Estimates, from a fitted model

For each compound: ML-estimated bulk modulus [GPa]; ML-estimated modulus of rigidity [GPa]; ML-estimated Debye temperature [K]
Cr0.9Ni0.1 is 183 100 544
Ca5V3O12.3Br0.7H0.3 (P63/m) is 77 35.4 450
FeMnReCo (P63/mmc) is 207 104 398
CePd3Si is 108 40.8 228
Ni4Sb4.68Ge7.32 is 95 46.3 300
Mo0.6W0.4O3 is 62 47.4 357
La2Si4N6C is 158 102 620
Mn0.95Ni0.05Se is 49.1 16.5 213
NdTeO3 is 90 40.0 316
HfTa2 is 147 44.4 189
Zn0.96Cu0.03Pb0.0095Sr0.0005CO3 is 125 51 522
Cd0.97Cu0.03O is 146 46.7 338
PdP3 is 115 57 400
SrFe4Bi12 is 58 22.9 157
Cr2Ge is 132 67 439
GaPtSiV is 171 57 302
AlTlTe2 is 23.0 14.8 153
BaSnN2 is 89 40.6 308
Mo3As5.98Te1.02 is 136 83 362
Pr2Mg3Ge3As8 is 60 29.6 274
CuI1.25Br0.75O6 is 31.2 17.1 242
Ni3Ge4 is 136 60 358
Cu0.9Zn0.1 is 136 51 340
La2Ni2Pd is 75 22.1 199
EuCoO3 (Pnma) is 177 84 440
Hf7Ni3 is 118 29.2 187
Ho2Co12Bi7 is 118 45.2 240
Ga0.8Sn0.2Pd is 134 41.7 259
Sc4GeS3 is 94 60 454
Ag3Fe2As3O12 is 96 33.4 341
Nb2AsO is 194 85 387
Cd3Te0.01Sb1.99 is 44.9 12.8 147